# A fitted model's guesses for known or invented materials (not simulated directly)

* Dy₆TeSe₂Bi₃ (C2/m): ML-r2SCAN+rVV10 resistivity–mean free path product along the best axis 23.5 ×10⁻¹⁶ Ω m²
* Pd2Tl (Pnma): ML-r2SCAN resistivity–mean free path product along the best axis 11.8 ×10⁻¹⁶ Ω m²
* Zr4CuSi (P4/mcc): ML-r2SCAN resistivity–mean free path product along the best axis 12.5 ×10⁻¹⁶ Ω m²
* Ba₂Mg₃La₄Ga (P4̄m2): ML-r2SCAN resistivity–mean free path product along the best axis 24.6 ×10⁻¹⁶ Ω m²